Calculated results with some random noise added

Formula & Case & Method & Remark & Migration barrier (within the (0 0 1) plane) [eV] \\
\hline
MoS2 & Ru atom at an interstitial site in charge state 0, bulk 2H & approximate r2SCAN & At the highest saddle the closed shell isn't the lowest electronic state; If the spin changes on the way, to 2 unpaired electrons, the barrier in r2SCAN could be as low as 0.87 eV; If the spin changes on the way, to 2 unpaired electrons, the barrier in HSE06 could be as low as 0.78 eV & 1.16 \\